| compound | space group | system | method | isochoric heat capacity [MJ/(m³ K)] |
|---|---|---|---|---|
| P2OS2 | P1, No. 1 | temperature: 300 K | ML-r2SCAN+rVV10 | 1.56 |
| MnHf2S6 | C2/m, No. 12 | temperature: 300 K | ML-r2SCAN+rVV10 | 1.76 |
| HfRaSi2O7 | C2, No. 5 | temperature: 300 K | ML-r2SCAN | 2.11 |
| ZnBaSrAsP | Cmc2_1, No. 36 | temperature: 300 K | ML-r2SCAN | 1.42 |
| AlBiBaO4 | P2_1/m, No. 11 | temperature: 300 K | ML-r2SCAN | 1.86 |
| Ba2CaUO6 | P21/c | at 300 K | ML-r2SCAN | 2.15 |
| Cu2CdGeTeSe3 | Cm | at 300 K | ML-r2SCAN+rVV10 | 1.64 |
| potassium metaarsenate | C2/c, No. 15 | temperature: 300 K | ML-r2SCAN | 1.89 |
| UMgSn3S6 | R-3c, No. 167 | temperature: 300 K | ML-r2SCAN+rVV10 | 1.59 |
| UNa6O6 | R-3m, No. 166 | temperature: 300 K | ML-r2SCAN | 2.43 |
| SrPb2S2Br2 | C2/m, No. 12 | temperature: 300 K | ML-r2SCAN+rVV10 | 1.27 |
| BaO2·8H2O | C2/c, No. 15 | temperature: 300 K | ML-r2SCAN | 2.24 |